# ML estimates

Compound & Space group & System & Theory & Remark & Result \\
\hline
Pd (111) coating on ζ-Fe2N-structured V2C (111) & - & - & ML-r2SCAN+rVV10 & this method failed a lab check & work of separation 4.08 J/m² \\
Rh(111) on IrSi(011) (MnP structure) & - & - & ML-r2SCAN+rVV10 & this method failed a lab check & work of separation 4.12 J/m² \\
Pt4Cu3 & R3 & vacancy-mediated platinum self-diffusion, path: the easiest & ML-r2SCAN on a learned potential's paths & - & migration barrier 1.30 eV \\
amorphous Al84Zr11La5 oxide & - & - & ML-r2SCAN+rVV10 & a learned potential made the glass & density 3.71 g/cm³ \\